formula	symmetry	method	reflectivity at 550 nm [%]
Al2AuHf	Cmcm, orthorhombic	ML-r²SCAN	52.2